README: all listed values are machine-learned estimates of what the stated method would give and should not be cited as calculations or measurements. Some random noise has been added.

Note on interstitial Fe at the interface of TiAl₂ on Si (111) (remark: an idealized interface): bulk-to-interface segregation energy with surrogate r2SCAN meta-GGA is -2.4 eV.
Surrogate r2SCAN meta-GGA relaxed separation work (lower of the values for leaving the impurity on the film or on the substrate) for RuAl (110) on polar orthorhombic hafnia-type HfO₂ (210) with 10.5 atoms/nm² of O trapped beneath the film (remark: not checked against measurements): 1.7 J m-2.
Within the surrogate HSE06 hybrid DFT approximation, the binding energy (positive if they attract) (between neutral defects) for a Cl–Fe defect pair (Cl_i–Fe_Zr) in monoclinic zirconium dioxide takes the value about 1.84 eV.
As for an interstitial C atom held at a vacancy decorated with one Ga on adjacent substitutional sites in diamond cubic elemental silicon (#227), the trapping energy (energy released when the neutral cluster binds one more neutral interstitial) with surrogate HSE06 hybrid DFT comes out at 6.1 eV.
Next is a Ta–Ag defect pair (Taᵢ–Ag_{Si}) in zircon (ZrSiO₄), where surrogate HSE06 hybrid DFT puts the binding energy (positive if they attract) (between neutral defects) at 9.7 eV.
Method: surrogate HSE06 hybrid DFT; property: E_b for neutral pair from neutral constituents (> 0 is attractive); structure: Zn on Si's site next to Zn on Si's site in diamond cubic Si (Fd-3m); value: about 1.2 eV.
Turning to a layer of Ta (110) on a substrate of MoN (10-10) with H impurities at 3.1e14 cm⁻² sandwiched between them (remark: this method has passed no lab check, and failed one on pairs that react), the surrogate r2SCAN+rVV10 relaxed work of adhesion amounts to 4.10 J m-2.
Going by surrogate r2SCAN+rVV10, the work of separation (relaxed separated slabs minus the joined interface, per unit area, with the impurity on its preferred side) for a film of Ir (111) on rock salt-type TaN (001) with Ti at 6.2 atoms per nm² at the interface (remark: this method has passed no lab check, and failed one on pairs that react) should be about 3.13 J m-2.
For Cr on Al's site next to W on Al's site in wurtzite AlN (P63mc), we find the surrogate HSE06 hybrid DFT binding energy (positive if they attract) (between neutral defects) to be 0.8 eV.
Checked the surrogate HSE06 hybrid DFT binding energy E$_b$ (neutral defects, > 0 is attractive) for In replacing Ga complexed with Cd replacing Ga in zinc-blende GaAs and got 0.7 eV.
Based on surrogate r2SCAN meta-GGA, the segregation energy (energy change on moving the dopant from inside the semiconductor to its most stable interface site) for In at a site normally held by Si at the PtGe/Si (001) interface (remark: an idealized interface) is estimated at about -1.2 eV.
